# Surrogate-model predictions for possibly hypothetical materials

With ML-r2SCAN+U and HSE06, we obtain for GeAs2O7 (space group No. 14) a static dielectric constant of 6.8.